Within ML-r²SCAN, a neutral Ti vacancy in Th3TiO8 (P-1) (Ti-rich) is found to have an E_f of 13.52 eV.

Within ML-r2SCAN+rVV10, NaTaNbHI8O2 (#8) is found to have a CBM effective mass of 1.70 mₑ.

VBr2 (P-3m1) was studied in ML-r2SCAN+U+rVV10 (remark: without LO-TO splitting), where its highest Γ-point phonon frequency equals 254 cm⁻¹.

Within ML-r²SCAN, amorphous (GeO2)0.65(TiO2)0.35 (remark: a learned potential made the glass) is found to have a static dielectric constant of 9.3.

Within ML-r²SCAN, a ZrZn2/InAs (100) Schottky contact is found to have a specific interfacial energy of 0.08 J m-2.

an In0.75Ga0.25As0.4375P0.5625/Al0.5625Ga0.4375As0.5625P0.4375 heterostructure on a (001) In0.6875Ga0.3125P substrate was studied in ML-HSE06+SOC (remark: this method failed a lab check), where its conduction band offset (Al0.5625Ga0.4375As0.5625P0.4375 relative to In0.75Ga0.25As0.4375P0.5625) equals 0.40 eV.

MnWC2(110) surface (#123) was studied in an ML model of the study of adsorption in HSE06 (starting from r2SCAN's structures), where its adsorption energy E_ads of CO calculated with the HSE06 hybrid functional equals -1.18 eV.

B vacancy in B8SbAs5P2 (Pm) was studied in ML-r2SCAN with HSE06 band edges (remark: further charges may be stable), where its transition level ε(+/0) measured from the VBM equals 0.14 eV.